Estimates, from a fitted model

Columns: ML-estimated optical refractive index; ML-estimated Debye temperature [K]
Cs2NiH12Te2O14: 1.6 285
P2_1/m Bi2AsIO4: 2.5 198
Sr4ZrP4: 3.0 290
H2PbBO2F3: 1.7 292
SnSb2Cd: 3.3 197
CeTl5Zn2N12O24: 1.9 215
CsF5Li2Pd: 1.5 263
Rb1.8Na0.2NiO2: 1.7 214